Properties predicted by machine learning for known or invented materials.

| formula | space group | method | result |
|---|---|---|---|
| AgIn2AsS2 | I-4m2 | ML-r2SCAN | F_vib(298 K) -37 meV per atom |
| Pd7IrCa2P3 | No. 119 | ML-r2SCAN | highest spin moment in any atom-centred sphere 0.72 μ_B |
| Pt10Ga20Gd2Ba3 | No. 136 | ML-r2SCAN | spectral reflectance R(λ) at 550 nm 55.1 % |
| FrScSe2O8 | No. 147 | ML-r2SCAN shifted to the HSE06 gap | ideal PCE at 0.5 μm absorber thickness (direct transitions only) 0.0 % |